Machine-learning estimates for known or invented materials (not simulated directly).

Compound  Space group  Method  B0 [GPa]
GaP₂Ta  Fm3̄m  ML-DFT-r2SCAN  137
KLi₂Te₃  Cc  ML-r²SCAN+rVV10  18.7
Fe₃NiSi₄  R3  ML-DFT-r2SCAN  220
Mg3SiO4Cl2  Pnma  ML-DFT-r2SCAN  83
Ta6VCo3Mo2  P1  ML-DFT-r2SCAN  221
SSc₂Si  Cmmm  ML-DFT-r2SCAN  95
Os₂Sn₂Sr  C2/m  ML-DFT-r2SCAN  86
Ga₂InO₄Ru  P1̄  ML-DFT-r2SCAN  138